# Learned estimates of DFT results for real and hypothetical materials

Crystal & Symmetry & Method & Poisson's ratio (μ) \\
\hline
Ca2CdBiP & Cmc21 & ML-r²SCAN+rVV10 & 0.243 \\